## Ti3HfO3 in I41/acd
ML-DFT-r2SCAN results
heat of formation: -2.39 eV/atom

## (012) ordered ZnTe0.2S0.8 surface in Pmc21
ML-DFT-r2SCAN results
valence band maximum below the vacuum level: 5.95 eV

## KB3CN2 in Amm2
ML-DFT-r2SCAN results
optical dielectric constant: 5.77

## Mo3Ni20B6 in C2/m
ML-DFT-r2SCAN results
heat of formation: -0.20 eV/atom

## Ba5Sb4(100) contacted by ScS(100)
ML-r2SCAN+rVV10 with HSE06 band edges results
remark: this method failed a lab check
φ_Bn: 0.17 eV

## (10-14) HfPtGe surface in R-3m
ML-RPBE results
DFT (RPBE) adsorption energy for H*: -0.35 eV

## Pa-3 ZnSe2(100) on Fm-3m RbI(100)
ML-r2SCAN+rVV10 results
remark: this method failed a lab check
work of separation: 0.24 J/m²

## ScZr2VN2 in Amm2
ML-DFT-r2SCAN results
bulk modulus K: 168 GPa

## As impurity in W at T = 400 K
ML-DFT-r2SCAN results
GB segregation free energy: -1.90 eV

## (111) SrNiZn2 surface in Cmcm
ML-DFT-r2SCAN results
surface formation energy: 0.87 J/m²

## CsScTe2 in P63/mmc
ML-DFT-HSE06 results
optical dielectric constant: 6.57

## Mn3PdO in Pm-3m
ML-DFT-r2SCAN results
direction-averaged coefficient of linear thermal expansion (CLTE) at 300 K: 12.9 ppm/°C

## amorphous Si0.95Zr0.05OxNy (N/(N+O) = 0.41)
ML-r2SCAN with HSE06's shift results
remark: a learned potential made the glass; this method failed a lab check
estimated band gap energy by the Tauc method: 4.19 eV

## In0.5Ga0.5As/Cd0.4375Mg0.5625S0.375Se0.625, coherently strained to (001)-oriented InP
ML-HSE06+SOC results
remark: this method failed a lab check
conduction band offset (second layer relative to the first layer): 0.53 eV

## Y17B3HF59 in Pm
ML-DFT-r2SCAN results
bulk modulus K: 86 GPa

## ordered Cs0.5K0.5ClO4 in P-43m
ML-r2SCAN+U results
estimated E_g: 6.52 eV